Output of a DFT surrogate for possibly hypothetical materials.

| crystal | symmetry | theory | hole density of states mass [m_e] |
|---|---|---|---|
| Br3CaLi | Pm-3m | ML-r²SCAN | 4.1 |
| Br4NaRb3 | I4/mmm | ML-r²SCAN+rVV10 | 6.2 |
| Ge5Mn3O15 | Pbcn | ML-r²SCAN | 5.4 |
| Cs3F7Mg2 | I4/mmm | ML-r²SCAN | 12.1 |
| Cs2Ga2O(AsO4)2 | P-1 | ML-r²SCAN | 13.7 |
| Li3Mg3Cr12Ga8Au3Se36 | P-1 | ML-r²SCAN | 2.98 |
| Br3CdNZn2 | P43212 | ML-r²SCAN+rVV10 | 4.1 |
| Br6NPu | C2/m | ML-r²SCAN+rVV10 | 3.30 |